Crystal  Space group  Theory  LSPR quality factor −ε′/ε″ (λ = 633 nm)
Ca₂Ag₃Al₄  Fmmm  ML-r²SCAN  0.62